Machine-learning estimates, not calculations

ML-r2SCAN run on C in Fd-3m, Cr atom at an interstitial site with charge +1, diamond-cubic finished: kinetic barrier to long-range diffusion = 1.63 eV